Predictions of a model fitted to DFT for possibly hypothetical materials

formula; symmetry; method; remark; result
Fm-3m BaF2(111) on Cmc21 Bi2SiO5(100); -; ML-r2SCAN+rVV10 with HSE06 band edges; -; valence band offset ΔEv (positive if lower in Bi2SiO5) -2.3 eV
K2LiI3; Pnma; ML-HSE06; -; estimated VBM–CBM gap 5.0 eV
amorphous Si73Sr27 oxynitride with 37% N; -; ML-r²SCAN; a learned potential made the glass; estimated energy gap including band tails 3.3 eV
glassy In0.21Te0.79; -; ML-r2SCAN+rVV10; a learned potential made the glass; density 5.8 g/cm³